# Surrogate-model predictions (not simulated directly)

We ran ML-r2SCAN on CrB in contact with Si (001), with interfacial P and found that its energy per unit interface area is 1.6 J/m^2.
When MnAlGe in contact with GaP (001) is calculated with ML-r2SCAN, the energy per unit interface area is 1.4 J/m^2.
When ZrGe<sub>2</sub> in contact with AlAs (001) is calculated with ML-r2SCAN, the energy per unit interface area is 0.3 J/m^2.
When Ta<sub>5</sub>Si<sub>3</sub> in contact with InAlAs<sub>2</sub> (110) is calculated with ML-r2SCAN, the energy per unit interface area is 1.5 J/m^2.
When YAg in contact with AlGaAs<sub>2</sub> (001) is calculated with ML-r2SCAN, the energy per unit interface area is -1.2 J/m^2.
When ZrNi<sub>2</sub>Ga in contact with Ga<sub>2</sub>AsSb (110) is calculated with ML-r2SCAN, the energy per unit interface area is 0.4 J/m^2.
We ran ML-r2SCAN on Fe<sub>3</sub>Ga in contact with AlN (0001) and found that its energy per unit interface area is 3.3 J/m^2.
When NiBi<sub>2</sub> in contact with ZnTe (001) is calculated with ML-r2SCAN, the energy per unit interface area is 0.5 J/m^2.
When Sc3CoC4 on BeTe(001) is calculated with ML-r2SCAN, the energy per unit interface area is -0.1 J/m^2.
We ran ML-r2SCAN on YPt<sub>3</sub> in contact with AlGaN<sub>2</sub> (000-1) and found that its energy per unit interface area is 1.4 J/m^2.
When Ti3Pt5 on GaN(0001) is calculated with ML-r2SCAN, the energy per unit interface area is 1.4 J/m^2.
We ran ML-r2SCAN on Pd<sub>2</sub>Si in contact with O-terminated diamond (110) and found that its energy per unit interface area is 0.3 J/m^2.